# Surrogate-model predictions (not first-principles results)

Calculations on Rb2Ga3(As3O10)(AsO4)2 in #15 with ML-DFT-r2SCAN yield an electron density-of-states effective mass of 0.45 m0.